Estimates, from a fitted model

Table. ML-estimated incompressibility [GPa].
NaCrSn1.3Pb0.7O6 is 104
AgAs15 is 43.9
HoNbBr4 (C2/c, #15) is 22.3
NiIr5 is 318
BaZr2As2O is 82
Eu3Ir2 is 60
Ta3Si is 210
C2 Bi10O12(SO4)3 is 57
Sr2BaCl6 is 32.5
Tb1.9Bi0.1Ir2O7 is 201
CaCu2La2O8Sr2 is 112
NbS2O9 is 26.6
Sc3Cd3As5 is 67
BaPt4O4 is 148
Ni0.81Fe0.19O is 187
Ca2VReO6 is 175
Ni1.03Te0.4S0.6 is 96
Al2.01SiO4.43F1.72H0.28 is 159
Sr4Si2O7(OH)2 is 74
Y2Cu4FeN2 (I4/mmm, #139) is 128
Rh19Si12 (C2, #5) is 217
La4S5O is 76
Bi3S4 is 37.9
Al0.801Ga0.089B2 is 166